A fitted model's guesses for known or invented materials (not simulated directly).

At the ML-DFT (r2SCAN) level, intermetallic Sc₁₁Pd₄In₉ (Cmmm) shows a lowest plasmon energy of 12.7 eV.
According to ML-DFT (r2SCAN), LiTb₁₆P₁₅ (lithium terbium phosphide) (Im3̄m) has a lowest plasmon energy of 6.6 eV.